Neural-network predictions for possibly hypothetical materials (not simulated directly):

ML-r²SCAN run on WNBr3 [P-1] finished: formation energy = -0.56 eV/atom
ML-HSE06 run on monoclinic YWN3 [C2/c], Pt replacing W (remark: further charges may be stable) finished: trap level Et − Ev (0/-) = 1.81 eV
ML-r2SCAN+rVV10 with HSE06 band edges run on 1L-Sb2Te3 on a RhTe2 electrode (remark: this method failed a lab check) finished: n-type Schottky barrier = 0.24 eV
ML-r²SCAN run on crystalline TaAlC2 on amorphous Al2O3 with 7 O/nm² between them (remark: a learned potential made the glass; this method failed a lab check) finished: effective gate work function φm,eff = 4.34 eV
ML-r2SCAN+rVV10 run on amorphous Si:H (60 at.% H, mass density 1.691 g cm⁻³) (remark: a learned potential made the glass) finished: formation energy E_f = 0.09 eV/atom
an ML model of a learned potential run on amorphous Al18.4Sc11.1Ti7.3Si1.5O61.8 finished: density = 3.44 g/cm^3
ML-r2SCAN+rVV10 run on amorphous Si25.3Ge8O66.7 (remark: a learned potential made the glass) finished: density = 2.57 g/cm^3
ML-r2SCAN+rVV10 run on Mo(110) on a ZrN(110) (rock salt type) substrate (remark: this method failed a lab check) finished: work of interfacial separation per unit area = 3.90 J/m²
ML-r2SCAN with HSE06's shift run on amorphous Ta24.5La3.3Ga2.4O69.8 (remark: a learned potential made the glass; this method failed a lab check) finished: estimated band gap energy by the Tauc method = 4.75 eV
ML-r2SCAN+rVV10 with HSE06 band edges run on Al(111) on an Y2SiO5(−111) (X2 oxyorthosilicate type) substrate finished: n-type Schottky barrier = 2.18 eV
ML-r²SCAN run on cubic Cd3IrO6 [I-43d] finished: estimated band gap Eg = 0.43 eV
ML-r²SCAN run on monoclinic SrLaRhTiO6 [P2_1] finished: formation energy = -2.91 eV/atom
ML-r2SCAN+rVV10 with HSE06 band edges run on Fm-3m HoAs(100) on F-43m CuBr(110) (remark: this method failed a lab check; 4f levels left out) finished: n-type Schottky barrier = 0.92 eV
ML-r2SCAN+rVV10 run on CsRb2Np3Cl18 [R-3m] finished: conduction-band effective mass = 15.1 m₀
ML-r2SCAN+rVV10 with HSE06 band edges run on ZnPdF6(01-12) (R-3) on Si(110) (Fd-3m), coincidence cell 2 finished: hole barrier from ZnPdF6 into Si = -2.71 eV
ML-r2SCAN+rVV10 run on triclinic C18H12N2O2 [P-1] finished: effective mass of holes = 5.6 m₀
ML-r²SCAN run on orthorhombic Ta8Nb9CrGa12(130) [Cmmm] finished: specific surface energy = 2.32 J/m²
ML-r²SCAN run on orthorhombic SrAu10Al2(001) [Fmmm] finished: specific surface energy = 0.89 J/m²
ML-r²SCAN run on rhombohedral ordered Ge0.5Sn0.5F3 [R-3] finished: high-frequency dielectric constant = 2.61
ML-r²SCAN run on rhombohedral CsSc2Hf5N8 [R-3m] finished: B0 = 186 GPa
ML-r²SCAN run on tetragonal Sc3V6In3W3O29 [I-4m2], calculated at 300 K finished: isotopically pure lattice thermal conductivity = 2.67 W/m·K
ML-HSE06+SOC run on AlAsP (P content 18.75%)/Al0.4375Ga0.5625As0.9375Sb0.0625 heterojunction, strained to GaAs (001) (remark: this method failed a lab check) finished: hole barrier from AlAs0.8125P0.1875 into Al0.4375Ga0.5625As0.9375Sb0.0625 = -0.55 eV
ML-r2SCAN+rVV10 run on amorphous Si44P29Al24Ba3 oxide (remark: a learned potential made the glass) finished: Young modulus = 61 GPa
ML-r²SCAN run on BeAl2Ge2O8 [P422], neutral O vacancy, O-rich finished: formation energy E_f = 5.12 eV
ML-r2SCAN+rVV10 run on amorphous Hf83Si14Al3 oxide (remark: a learned potential made the glass) finished: formation energy E_f = -3.60 eV/atom
ML-r2SCAN and r2SCAN+rVV10 run on tetragonal Ba2Ca2SbPO [I4mm] finished: high-frequency dielectric constant = 7.61
ML-r2SCAN+rVV10 run on trigonal RbLa3In2Te3 [P3m1] finished: modulus of elasticity in shear = 21.2 GPa
ML-HSE06 run on hexagonal thallium bismuth disulfide [P6_3/mmc], Tl vacancy (remark: further charges may be stable) finished: trap level Et − Ev (0/-) = 0.00 eV
ML-r²SCAN run on triclinic C7H7ClO4 [P-1] finished: high-frequency dielectric constant = 2.78
ML-r²SCAN run on monoclinic Ba4Sr15Ca6Zn6Ni4 [C2/m] finished: formation energy = -0.03 eV/atom
ML-r²SCAN run on orthorhombic Ta6W [Cmmm] finished: electron-phonon resistivity at 300 K = 15.8 μΩ cm
ML-r²SCAN run on Ti4Mn [I4/m] finished: modulus of elasticity in shear = 49 GPa